Machine-learning estimates, not calculations

- argutite (GeO2), gallium–strontium complex (Ga_Ge–Sr_Ge): estimated hybrid DFT (HSE06) (remark: shallow levels aren't counted) transition level above valence band (-1/-2) 1.59 eV
- monoclinic HfO2 in P2_1/c, indium–vacancy complex (In_Hf–V_Hf): surrogate hybrid DFT (HSE06) binding energy (positive if they attract) (In_Hf(-1) + v_Hf(+1) → In_Hf–v_Hf(0)) 0.62 eV
- C in Fd-3m, Be on C's site next to interstitial vanadium (V, which isn't a vacancy): ML-hybrid DFT (HSE06) binding energy (positive if they attract) (Be_C(0) + vanadium_i(+2) → Be_C–vanadium_i(+2)) 4.41 eV
- anatase (TiO2), lithium–niobium complex (Li_Ti–Nb_Ti): ML-predicted hybrid DFT (HSE06) binding energy (positive if they attract) (Li_Ti(-1) + Nb_Ti(+1) → Li_Ti–Nb_Ti(0)) 0.22 eV
- monoclinic InGaZnO4 in P2/m, beryllium–iron complex (Be_In–Fe_Ga), ordered alloy: estimated hybrid DFT (HSE06) binding energy (positive if they attract) (Be_In(-1) + Fe_Ga(0) → Be_In–Fe_Ga(-1)) 0.12 eV
- zinc-blende GaAs, gallium–tantalum complex (Ga_As–Ta_Ga): surrogate hybrid DFT (HSE06) (remark: shallow levels aren't counted) transition level above valence band (0/-1) 1.21 eV
- cubic CaF2 in Fm-3m, antimony–antimony complex (Sb_Ca–Sb_Ca): surrogate hybrid DFT (HSE06) binding energy (positive if they attract) (Sb_Ca(-2) + Sb_Ca(-2) → Sb_Ca–Sb_Ca(-4)) -0.1 eV
- monoclinic Ga2O3, niobium–sodium complex (Nb_Ga–Na_i): surrogate hybrid DFT (HSE06) (remark: shallow levels aren't counted) transition level above valence band (+2/+1) 3.17 eV
- wurtzite AlN, defect pair of lanthanum on the aluminum site and an interstitial vanadium atom: estimated hybrid DFT (HSE06) binding energy (positive if they attract) (La_Al(0) + vanadium_i(0) → La_Al–vanadium_i(0)) 0.58 eV
- rutile SnO2 in P4_2/mnm, carbon–magnesium complex (C_O–Mg_Sn): ML-estimated hybrid DFT (HSE06) binding energy (positive if they attract) (Fermi level at the conduction band's bottom) 1.51 eV
- rhombohedral LiTaO3 in R3c, antimony interstitial migration, rhombohedral, singly negative: ML-estimated DFT (r2SCAN) migration barrier 0.74 eV
- Ge-I, zinc-vacancy complex (Zn_Ge–V_Ge): ML-predicted hybrid DFT (HSE06) binding energy (positive if they attract) (Zn_Ge(-2) + v_Ge(0) → Zn_Ge–v_Ge(-2)) 0.99 eV
- cubic ZnTe in F-43m, bismuth interstitial migration, zinc-blende, singly negative: ML-estimated DFT (r2SCAN) migration barrier 0.96 eV
- cubic In2O3, lanthanum–nitrogen complex (La_In–N_O): surrogate hybrid DFT (HSE06) (remark: shallow levels aren't counted) transition level above valence band (+2/+1) 1.65 eV
- hexagonal BeO in P6_3mc, carbon interstitial migration, wurtzite, doubly positive: surrogate DFT (r2SCAN) migration barrier 1.83 eV
- 2H-WS2 in P6_3/mmc, calcium–selenium complex (Ca_W–Se_S): ML-predicted hybrid DFT (HSE06) binding energy (positive if they attract) (Ca_W(-2) + Se_S(0) → Ca_W–Se_S(-2)) -0.07 eV
- monoclinic ordered Hf0.5Zr0.5O2 in Pc, aluminum–scandium complex (Al_Zr–Sc_Zr), ordered alloy: estimated hybrid DFT (HSE06) binding energy (positive if they attract) (Al_Zr(+1) + Sc_Zr(0) → Al_Zr–Sc_Zr(+1)) 1.21 eV
- h-BN in P63/mmc, interstitial Cr next to interstitial Fe: ML-estimated hybrid DFT (HSE06) (remark: shallow levels aren't counted) transition level below conduction band (0/-1) 0.74 eV
- sinoite (Si2N2O), lanthanum–titanium complex (La_Si–Ti_Si): ML-hybrid DFT (HSE06) binding energy (positive if they attract) (La_Si(-1) + Ti_Si(0) → La_Si–Ti_Si(-1)) 0.36 eV
- zinc-blende AlAs in F-43m, arsenic divacancy (V_As–V_As): surrogate hybrid DFT (HSE06) binding energy (positive if they attract) (v_As(+1) + v_As(+1) → v_As–v_As(+2)) 0.34 eV
- alpha-quartz SiO2 in P3_221, gallium–tin complex (Ga_O–Sn_Si): ML-predicted hybrid DFT (HSE06) binding energy (positive if they attract) (Fermi level at the valence band's top) 2.6 eV
- tetragonal SrTiO3 in I4/mcm, germanium interstitial migration, tetragonal, doubly positive: ML-DFT (r2SCAN) migration barrier 0.95 eV
- alpha-GaN, carbon–yttrium complex (C_N–Y_Ga): surrogate hybrid DFT (HSE06) binding energy (positive if they attract) (Fermi level at the valence band's top) 0.85 eV
- periclase (MgO), chromium–hydrogen complex (Cr_i–H_i): estimated hybrid DFT (HSE06) binding energy (positive if they attract) (Fermi level at the valence band's top) -1.11 eV
- cubic GaP, cadmium–fluorine complex (Cd_Ga–F_P): ML-predicted hybrid DFT (HSE06) (remark: shallow levels aren't counted) transition level below conduction band (+1/0) 0.9 eV
- 3C-SiC, boron–zirconium complex (B_Si–Zr_Si): ML-hybrid DFT (HSE06) binding energy (positive if they attract) (Fermi level at mid-gap) 0.19 eV
- wurtzite ZnO, magnesium–nitrogen complex (Mg_Zn–N_O): ML-predicted hybrid DFT (HSE06) (remark: shallow levels aren't counted) transition level above valence band (+3/0) 0.45 eV
- theta-Al2O3 in C2/m, boron–cobalt complex (B_Al–Co_i): surrogate hybrid DFT (HSE06) (remark: shallow levels aren't counted) transition level above valence band (+2/+1) 2.53 eV
- ZrSiO4 in I41/amd, Ta on Si's site next to a vacancy of Zr: ML-estimated hybrid DFT (HSE06) binding energy (positive if they attract) (Ta_Si(+1) + v_Zr(-4) → Ta_Si–v_Zr(-3)) 2.04 eV
- tetragonal HfSiO4 in I4_1/amd, tellurium interstitial migration, zircon-type, doubly negative: surrogate DFT (r2SCAN) migration barrier 0.68 eV
- monoclinic ZrO2 in P2_1/c, selenium–oxygen complex (Se_O–O_i): estimated hybrid DFT (HSE06) binding energy (positive if they attract) (between neutral defects) 1.05 eV
- cubic Y2O3 in Ia-3, titanium–cobalt complex (Ti_Y–Co_i): ML-estimated hybrid DFT (HSE06) (remark: shallow levels aren't counted) transition level above valence band (+1/0) 4.17 eV